Surrogate-model predictions

crystal & theory & remark & work of separation [J/m²] \\
\hline
Ti$_{2}$AlN(10$\bar{1}$0)/CaMoO$_{4}$(101) & ML-estimated r²SCAN+rVV10 & this method failed a lab check: work of separation & 1.01 \\